Approximate values: calculated results with some random noise added.

The value we adopt for the approximate HSE06 hybrid DFT metastable charge-state transition level (+1/0) referenced to the VBM of the In_{Cd}–Ga_{Cd} pair in CdTe is 1.7 eV.
Using approximate HSE06 hybrid DFT, we find that the metastable charge-state transition level (-1/-2) referenced to the VBM for the O_{As}–O_{As} pair in AlAs (remark: the host may rearrange around O_As–O_As(-2)) is 2.10 eV.
For the P_{Si}–B_{Si} pair in hafnon (HfSiO₄), the metastable charge-state transition level (-1/-2) referenced to the VBM at the approximate HSE06 hybrid DFT level of theory is 4.87 eV.
The table lists the approximate HSE06 hybrid DFT metastable charge-state transition level (+3/+2) referenced to the VBM for the Hᵢ–N_{O} pair in bixbyite Y₂O₃ as 1.6 eV.
For the P_{C}–O_{C} pair in 4H-SiC (P6₃mc), the metastable charge-state transition level (+3/+2) referenced to the VBM expected from approximate r2SCAN meta-GGA is 1.4 eV.
Note on V_{Al} in rhombohedral LaAlO₃: metastable charge-state transition level (0/-1) referenced to the VBM with approximate PBE0 is 1.6 eV.
In the case of the Oᵢ–Ge_{Y} pair in cubic Y₂O₃, the metastable charge-state transition level (-2/-3) referenced to the VBM from approximate HSE06 hybrid DFT is about 3.8 eV.
Note that the approximate r2SCAN meta-GGA metastable charge-state transition level (+1/0) referenced to the VBM for the V_{P}–Te_{P} pair in GaP (remark: Te_P–v_P can rearrange into a lower defect) is 0.27 eV.
The short answer is that the approximate HSE06 hybrid DFT metastable charge-state transition level (-1/-2) referenced to the VBM for the P_{Si}–F_{O} pair in zircon-type ZrSiO₄ is 5.05 eV.
For Zr on Si's site next to a vacancy of O in alpha-quartz SiO2 (P3221) (remark: Zr_Si–v_O(+2) may not be converged), the metastable charge-state transition level (+2/+1) referenced to the VBM expected from approximate r2SCAN meta-GGA is about 3.1 eV.
Within the approximate r2SCAN meta-GGA approximation, the metastable charge-state transition level (+1/0) referenced to the VBM for Zr on Si's site next to interstitial Cu in alpha-quartz SiO2 (P3221) takes the value 5.14 eV.
For the V_{Zr}–V_{O} pair in monoclinic ZrO₂ (remark: the host may rearrange around v_O–v_Zr(0)), approximate r2SCAN meta-GGA gives the metastable charge-state transition level (0/-1) referenced to the VBM as 1.29 eV.
Turning to the Oᵢ–Al_{Y} pair in cubic Y₂O₃, the approximate r2SCAN meta-GGA metastable charge-state transition level (+2/+1) referenced to the VBM amounts to 0.47 eV.
Result for the W_{Hf}–N_{O} pair in monoclinic HfZrO₄ (Pc, an ordered alloy) (remark: N_O–W_Hf(+5) may not be converged; a level of N_O–W_Hf may be missing), approximate HSE06 hybrid DFT level, metastable charge-state transition level (+5/+4) referenced to the VBM: 0.94 eV.
The table lists the approximate r2SCAN meta-GGA metastable charge-state transition level (-2/-3) referenced to the VBM for the Sr_{Hf}–Mg_{Hf} pair in o-HfO₂ (Pca2₁) (remark: the host may rearrange around Mg_Hf–Sr_Hf(-2)) as about 0.95 eV.
With approximate HSE06 hybrid DFT, the metastable charge-state transition level (-1/-2) referenced to the VBM for the Si_{La}–F_{O} pair in A-type La₂O₃ is about 4.6 eV.
